monoclinic HgTeMo3P2Se12 [C2/m] was studied in ML-r²SCAN+rVV10, where its effective mass of a hole (m*_h) equals 1.8 mₑ.

Within ML-DFT-r2SCAN, the (01-2) triclinic Ba24PbZr5O36 surface [P1] is found to have a surface energy per unit area of 0.7 J m-2.

Within ML-DFT-r2SCAN, SnGeSi2 [P-3] is found to have an estimated energy gap of 0.0 eV.

PtCoO2/aluminum antimonide (001) was studied in ML-r²SCAN with HSE06 band edges (remark: this method failed a lab check), where its n-type SBH equals 1.2 eV.